At the ML-DFT (r2SCAN) level, Si(110) contacted by RuO2, with interfacial Sn shows a specific interface energy γi of -4.7 J/m^2. At the ML-DFT (r2SCAN) level, ZnS(110) contacted by VGe2 shows a specific interface energy γi of 1.1 J/m^2. At the ML-DFT (r2SCAN) level, GaN(10-10) contacted by ZrMo2 shows a specific interface energy γi of 0.5 J/m^2. At the ML-DFT (r2SCAN) level, InGaP2(001) contacted by HfNi2Si2 shows a specific interface energy γi of 0.7 J/m^2. At the ML-DFT (r2SCAN) level, NiSi on InAlP2(110) shows a specific interface energy γi of 1.3 J/m^2. At the ML-DFT (r2SCAN) level, BeTe(001) contacted by Ir shows a specific interface energy γi of 1.3 J/m^2. According to ML-DFT (r2SCAN), InAlP2(110) contacted by Mo2B has a specific interface energy γi of 1.5 J/m^2. At the ML-DFT (r2SCAN) level, N-terminated diamond(001) contacted by Ti2Pd3 shows a specific interface energy γi of 1.9 J/m^2. According to ML-DFT (r2SCAN), Si(111) contacted by Cr, with interfacial Sr has a specific interface energy γi of 0.8 J/m^2. According to ML-DFT (r2SCAN), Ge(110) contacted by Ni2P has a specific interface energy γi of 0.8 J/m^2. At the ML-DFT (r2SCAN) level, TaNi2Ga on ZnO(0001) shows a specific interface energy γi of 0.0 J/m^2. At the ML-DFT (r2SCAN) level, ZnTe(001) contacted by ZrRu2 shows a specific interface energy γi of 0.6 J/m^2. At the ML-DFT (r2SCAN) level, GaN(10-10) contacted by Mo3Os shows a specific interface energy γi of 2.1 J/m^2. At the ML-DFT (r2SCAN) level, AlAs(001) contacted by ErH2 shows a specific interface energy γi of 0.1 J/m^2. At the ML-DFT (r2SCAN) level, InAlP2(110) contacted by ReSi shows a specific interface energy γi of 1.5 J/m^2. At the ML-DFT (r2SCAN) level, InP(001) contacted by TaRu shows a specific interface energy γi of 0.2 J/m^2.